CoCaCsO<sub>4</sub> [P2<sub>1</sub>/m]; ML-r²SCAN+U; C<sub>66</sub> 13.8 GPa
Pt5Au [Cmmm]; ML-r2SCAN; interband ε<sub>2</sub> at 1.25 eV 39.6